Rough figures, taken from calculations and perturbed at random

Q: What does approximate HSE06 give for a boron–boron defect pair (B(C)–B(C)) in 3C-silicon carbide in F-43m?
A: The binding energy (positive if they attract) (between neutral defects) is 1.19 eV.

Q: What does approximate HSE06 give for Zr on Y's site next to Zr on Y's site in cubic Y2O3 in Ia-3?
A: The binding energy (positive if they attract) (Zr_Y(+1) + Zr_Y(+1) → Zr_Y–Zr_Y(+2)) is -0.29 eV.

Task: estimate the approximate HSE06 result for a strontium–tantalum defect pair (Sr(Hf)–Ta(Hf)) in ferroelectric orthorhombic hafnium oxide (remark: some electrons of Sr_Hf–Ta_Hf(-4) may be the host's own).
Answer: binding energy (positive if they attract) (Sr_Hf(-2) + Ta_Hf(-2) → Sr_Hf–Ta_Hf(-4)) -0.11 eV

Q: What does approximate HSE06 give for a fluorine–hafnium defect pair (F(O)–Hf(Si)) in low quartz (silica)?
A: The binding energy (positive if they attract) (F_O(-1) + Hf_Si(0) → F_O–Hf_Si(-1)) is 0.91 eV.

Q: What does approximate HSE06 give for N on O's site next to interstitial H in MgO in Fm-3m (remark: N_O–H_i(+4) may not be converged; N_O(+4) may not be converged)?
A: The binding energy (positive if they attract) (Fermi level at the valence band's top) is -0.33 eV.

Q: What does approximate HSE06 give for a nitrogen–silicon defect pair (N(O)–Si(Hf)) in zircon-type hafnium silicate?
A: The binding energy (positive if they attract) (N_O(+1) + Si_Hf(0) → N_O–Si_Hf(+1)) is 1.72 eV.

Task: estimate the approximate HSE06 result for an aluminum–tantalum defect pair (Al(Hf)–Ta(Hf)) in HZO in Pc (an ordered alloy) (remark: some electrons of Al_Hf–Ta_Hf(-4) may be the host's own; Al_Hf–Ta_Hf(-4) may not be converged; some electrons of Ta_Hf(-3) may be the host's own).
Answer: binding energy (positive if they attract) (Al_Hf(-1) + Ta_Hf(-3) → Al_Hf–Ta_Hf(-4)) 0.14 eV

Task: estimate the approximate HSE06 result for a niobium–strontium defect pair (Nb(Zr)–Sr(Zr)) in m-zirconia (remark: the host may rearrange around Nb_Zr–Sr_Zr(+2); a lower state of Nb_Zr–Sr_Zr(+2) may be missing; the host may rearrange around Sr_Zr(+2)).
Answer: binding energy (positive if they attract) (Fermi level at the host's own trapped hole's level) 0.28 eV

Q: What does approximate HSE06 give for an indium–vacancy defect pair (In(Ga)–V(As)) in ZB gallium arsenide (remark: v_As can rearrange into a lower defect)?
A: The binding energy (positive if they attract) (between neutral defects) is 0.18 eV.

Task: estimate the approximate HSE06 result for a phosphorus–vacancy defect pair (P(N)–V(N)) in wurtzite gallium nitride.
Answer: binding energy (positive if they attract) (Fermi level at mid-gap) 0.13 eV

Task: estimate the approximate HSE06 result for Ge on Ga's site next to Zn on Ga's site in beta-Ga2O3 in C2/m.
Answer: binding energy (positive if they attract) (Fermi level at mid-gap) 0.37 eV

Task: estimate the approximate HSE06 result for an indium–tin defect pair (In(Zn)–Sn(Zn)) in wurtzite zinc oxide.
Answer: binding energy (positive if they attract) (In_Zn(+1) + Sn_Zn(+1) + e⁻ → In_Zn–Sn_Zn(+1)) -0.1 eV